Estimates, from a fitted model

For each compound: ML-estimated band gap [eV]; ML-estimated compression modulus [GPa]
SrScCuSe₃ is 1.7 55
Cs₂Co₀.₉₈Mn₀.₀₂I₂Cl₄ (I4/mmm) is 1.9 13
Cs2AgBiBr5.29I0.71 is 2.2 22
BaEu₂Se₃ is 2.2 46
SiAg₂CdSe₄ is 2.0 52
Na₀.₉Li₀.₁BiTe₂ is 0.24 28
Cd₀.₂₁Hg₀.₇₉Te is 0.11 42
PtIn₂(SO)₂ is 1.5 78
LaScS₃ is 2.2 79
Gd₃Cu₀.₆₄₈Ag₀.₁₆₂SnS₇ is 2.2 66
CsK₆EuIr₃F₂₁ is 2.2 28
Ba₃SSe₄Ti is 1.6 37
Mg₀.₅₄Fe₀.₄₆GeN₂ is 2.3 160
CeO₂S₂Sb is 2.0 67
Al₀.₇₅Ga₁.₂₅HgS₄ is 3.0 48
Ga₂.₃In₀.₇S₂Se is 2.2 36
CaSr0.6Ba1.4O3 is 4.8 90
Mo₀.₃W₀.₇Se₂ is 1.6 48
Co₂Te₃S₉ is 1.5 24
Cs1.96K0.04AgGaCl6 is 3.9 24
GaAlSb₂ is 1.2 57
Zn0.55Cd0.45S is 2.9 68
Al₀.₆Lu₁.₄O₃ is 6.2 160
Zn₂.₀₂Cd₀.₉₈As₂ is 0.55 62